ML-HSE06 on a learned potential's paths predicts that O vacancy hopping in Ac9AuLa2O18 (P2/m) (ion charge: 2, path: the easiest) has an activation energy for migration of 0.86 eV. ML-HSE06 on a learned potential's paths predicts that O migration by the vacancy mechanism in Co3MoTeO8 (P21212) (charge: -2, path: the easiest) has an activation energy for migration of 0.72 eV. ML-r2SCAN on a learned potential's paths predicts that Sc vacancy hopping in O7Sc2Sn2 (Cccm) (ion charge: 3, path: the easiest) has an activation energy for migration of 2.08 eV. ML-r2SCAN on a learned potential's paths gives Mg migration by the vacancy mechanism in CaHo4MgS4O4 (P1) (charge: 2, path: the easiest) an activation energy for migration of 1.59 eV. ML-r2SCAN on a learned potential's paths gives O vacancy hopping in AlBH6O6 (P21) (ion charge: -2, path: the easiest) an activation energy for migration of 1.04 eV. ML-HSE06 on a learned potential's paths gives O vacancy hopping in La2O3 (lanthana) (P63mc) (ion charge: 3, path: the easiest) an activation energy for migration of 0.47 eV. ML-r2SCAN on a learned potential's paths gives N migration by the vacancy mechanism in Ga3Cr3N (Fd-3m) (path: the easiest) an activation energy for migration of 2.46 eV. ML-r2SCAN on a learned potential's paths gives Se_{i} diffusion in ZnSe (zinc(II) selenide) (F-43m) (path: the easiest) an activation energy for migration of 0.21 eV. ML-r2SCAN on a learned potential's paths gives Sm vacancy hopping in LiSm2Te5Y (C2/c) (ion charge: 1, path: the easiest) an activation energy for migration of 1.52 eV. ML-r2SCAN on a learned potential's paths gives Zn vacancy hopping in As2O8Zn3 (Cmce) (ion charge: 2, path: the easiest) an activation energy for migration of 0.72 eV. ML-r2SCAN on a learned potential's paths gives Ti vacancy hopping in BiRh2Ti8 (C2/m) (path: the easiest) an activation energy for migration of 0.59 eV. ML-r2SCAN on a learned potential's paths predicts that Si vacancy hopping in Np3Si2 (P4/mbm) (path: the easiest) has an activation energy for migration of 1.21 eV. ML-r2SCAN on a learned potential's paths gives O_{i} diffusion in NbO2 (niobium dioxide) (P42/mnm) (path: the easiest) an activation energy for migration of 0.44 eV. ML-r2SCAN on a learned potential's paths gives Y migration by the interstitial mechanism in CaYGa2 (Amm2) (path: the easiest) an activation energy for migration of 0.63 eV. ML-r2SCAN on a learned potential's paths predicts that Tl_{i} diffusion in CuTl (P4/mmm) (path: the easiest) has an activation energy for migration of 0.01 eV. ML-r2SCAN on a learned potential's paths gives As migration by the vacancy mechanism in NaBaAsS3 (P-3) (charge: 2, path: the easiest) an activation energy for migration of 1.01 eV.